amorphous Mg72Si20Zn8 oxide | ML-r2SCAN+rVV10 (remark: a learned potential made the glass) | formation energy per atom (E_form): -2.86 eV/atom
non-crystalline Ga0.27Ge0.4Te0.33 | ML-r2SCAN+rVV10 (remark: a learned potential made the glass) | formation energy per atom (E_form): -0.05 eV/atom